Rough figures, taken from calculations and perturbed at random

ordered Hf0.5Zr0.5O2 (Pc), La-Al pair (La_Zr–Al_Zr), compositionally ordered alloy
functional: approximate HSE
binding energy Eb (Al_Zr^- + La_Zr^- ⇌ (Al_Zr-La_Zr)^2-, positive means attraction): -0.14 eV